Estimates, from a fitted model

For each compound: ML-estimated average atomic volume [Å³]; ML-estimated thermal conductivity [W/(m K)]; ML-estimated rigidity [GPa]; ML-estimated Debye temperature θ_D [kelvins]
Ir1 La1: 23 22.4 25.4 165
VC₀.₆₆B₀.₂₂: 9.5 34.5 185 856
Bi4 O11 W4: 15.1 5.1 49.2 248
C6 Cl4 Hg4 N6 S6 Zn1: 22 0.88 7.6 159
NiAlH4Br5O2: 19.0 1.29 8.5 189
As2 Cr2 O8 Zn1: 12.1 2.63 48.9 439
HfH5: 7.4 6.3 46.3 443
As3 Cd1 In2 Na1 O12 (No. 15): 13.5 2.60 36.0 368
As6 In1 Rb4 (No. 147): 34 0.71 10.4 166
Pd1 Te1 Zr1: 21 2.42 33.7 216
Ca1 Fe4 K1 P4: 16.4 5.1 52 401
Ca1 In2 O14 Si4 Sr2: 12.6 2.74 58 501
Cl6 Cr1 Cs2 Tl1: 31 0.421 8.6 155
Na₅Er₄Ge₃.₉₇Ti₀.₀₃O₁₆F: 13.2 2.09 41.8 417
Ce1 I6 K3: 46 0.63 5.7 119
As2 Cl1 Dy1 O4: 15.7 2.19 29.8 315
Al1 Ir1 Sr2 Te6: 30 0.84 17.9 175
Na2V2S5: 19.6 1.42 17.8 278
K3Rb2YBi16Te28: 35 0.62 15.7 150
Hg2 O6 Se1 Sr1: 15.6 1.25 23.1 228
Fe1 O7 Rb1 V2: 15.4 2.37 26.6 355
Eu1 Mo2 O8 Rb1: 16.0 2.68 25.3 285
Al1 P7 Pt3: 16.2 11.0 77 401
V2CoH4P4N2O6: 11.8 3.87 33.3 444
F6 Fe5: 12.2 3.41 31.7 377
B4 Na1 S10 Sc1 Sr2: 21 1.31 18.5 295
Al6 Eu1 H6 N4: 11.3 7.0 53 564
As2 Dy5 O19: 13.4 2.58 42.7 370
Ba2 Mg1 O6 Se1 (No. 225): 12.8 4.10 76 473
NaCdAsSe4: 27 0.89 9.7 166
K₃.₈Rb₀.₂NCl: 30 1.13 8.9 214
Mn₂.₉₇Nd₀.₀₃O₄: 10.7 3.92 53 489